Estimated by a model fitted to DFT

At the ML-predicted HSE06 level, the (Alᵢ–Te_{O}) defect complex in theta-Al₂O₃ shows a binding energy (positive if they attract) (Fermi level at the conduction band's bottom) of 0.99 eV.
According to ML-estimated HSE06, the (Beᵢ–Y_{Ga}) defect complex in gallium nitride GaN has a binding energy (positive if they attract) (between neutral defects) of 0.37 eV.
At the surrogate HSE06 level, the (F_{P}–Be_{In}) defect complex in indium phosphide InP shows a binding energy (positive if they attract) (Fermi level at the valence band's top) of 1.13 eV.
According to estimated HSE06, C on La's site next to C on La's site in hexagonal La2O3 (P-3m1) has a binding energy (positive if they attract) (between neutral defects) of 3.64 eV.
At the estimated HSE06 level, Hf on In's site next to interstitial Li in bixbyite In2O3 (Ia-3) shows a binding energy (positive if they attract) (Hf_In(+1) + Li_i(+1) → Hf_In–Li_i(+2)) of -0.34 eV.
According to ML-HSE06, the (Cᵢ–Mg_{Y}) defect complex in C-type Y₂O₃ has a binding energy (positive if they attract) (between neutral defects) of 3.1 eV.
According to ML-estimated HSE06, N on Se's site next to P on Se's site in 2H-WSe2 (P63/mmc) has a binding energy (positive if they attract) (N_Se(0) + P_Se(-1) → N_Se–P_Se(-1)) of 0.05 eV.
At the ML-HSE06 level, Te on Si's site next to interstitial Na in diamond cubic Si (Fd-3m) shows a binding energy (positive if they attract) (Fermi level at the conduction band's bottom) of 0.41 eV.
According to estimated HSE06, the (Kᵢ–Be_{Hf}) defect complex in hafnium oxide HfO₂ (Pca2₁) has a binding energy (positive if they attract) (Be_Hf(+1) + K_i(+1) → Be_Hf–K_i(+2)) of 1.06 eV.
According to ML-HSE06, the (Y_{Zr}–S_{O}) defect complex in monoclinic ZrO₂ (P2₁/c) has a binding energy (positive if they attract) (S_O(+2) + Y_Zr(-1) → S_O–Y_Zr(+1)) of 0.62 eV.
According to surrogate HSE06, Ag on Si's site next to Sc on Si's site in 4H-SiC (P63mc) has a binding energy (positive if they attract) (Fermi level at the valence band's top) of 0.17 eV.
According to surrogate HSE06, Ca on Si's site next to Zr on Si's site in α-quartz SiO2 (P3221) has a binding energy (positive if they attract) (Ca_Si(-2) + Zr_Si(0) → Ca_Si–Zr_Si(-2)) of 0 eV.
At the ML-estimated HSE06 level, the (Mn_{Ge}–Ga_{Si}) defect complex in zinc blende Si₀.₅Ge₀.₅ (an ordered alloy) shows a binding energy (positive if they attract) (Ga_Si(-1) + Mn_Ge(+1) → Ga_Si–Mn_Ge(0)) of 0.65 eV.
According to ML-predicted HSE06, the (Clᵢ–Sc_{C}) defect complex in cubic diamond (C) has a binding energy (positive if they attract) (Sc_C(-1) + Cl_i(0) → Sc_C–Cl_i(-1)) of 1.46 eV.
According to ML-estimated HSE06, the (Ge_{Zn}–F_{Se}) defect complex in zinc selenide ZnSe has a binding energy (positive if they attract) (F_Se(+1) + Ge_Zn(+2) → F_Se–Ge_Zn(+3)) of -0.61 eV.
At the surrogate HSE06 level, the (Fᵢ–Ca_{B}) defect complex in h-BN shows a binding energy (positive if they attract) (Ca_B(0) + F_i(-1) → Ca_B–F_i(-1)) of 1.97 eV.
At the ML-predicted HSE06 level, the (Beᵢ–As_{Ga}) defect complex in gallium arsenide GaAs shows a binding energy (positive if they attract) (As_Ga(0) + Be_i(0) → As_Ga–Be_i(0)) of 1.14 eV.
At the ML-estimated HSE06 level, the (Na_{Zn}–Hf_{Zn}) defect complex in zinc oxide ZnO shows a binding energy (positive if they attract) (Hf_Zn(+2) + Na_Zn(-1) → Hf_Zn–Na_Zn(+1)) of 1.06 eV.
According to ML-HSE06, the (P_{Hf}–Mg_{Hf}) defect complex in HfSiO₄ (I4₁/amd) has a binding energy (positive if they attract) (Mg_Hf(-2) + P_Hf(+1) → Mg_Hf–P_Hf(-1)) of 0.91 eV.
According to ML-predicted HSE06, H on Ge's site next to interstitial H in diamond-cubic Ge (Fd-3m) has a binding energy (positive if they attract) (Fermi level at the conduction band's bottom) of 1.17 eV.
According to ML-HSE06, As on Al's site next to C on N's site in wurtzite AlN (P63mc) has a binding energy (positive if they attract) (Fermi level at the conduction band's bottom) of -0.24 eV.
According to surrogate HSE06, the complex formed by a vanadium interstitial and an iron interstitial in beta-Ga₂O₃ (C2/m) has a binding energy (positive if they attract) (Fe_i(+2) + vanadium_i(+3) → Fe_i–vanadium_i(+5)) of -1.41 eV.
At the estimated HSE06 level, N on O's site next to W on Zr's site in HfZrO4 (Pc) (an ordered alloy) shows a binding energy (positive if they attract) (N_O(-1) + W_Zr(0) → N_O–W_Zr(-1)) of 0.21 eV.
At the surrogate HSE06 level, the (Y_{Zr}–S_{O}) defect complex in zircon (ZrSiO₄) shows a binding energy (positive if they attract) (S_O(+2) + Y_Zr(-1) → S_O–Y_Zr(+1)) of 0.88 eV.
According to estimated HSE06, Mg on Cu's site next to P on Cu's site in Cu2O (Pn-3m) has a binding energy (positive if they attract) (Fermi level at mid-gap) of 0.56 eV.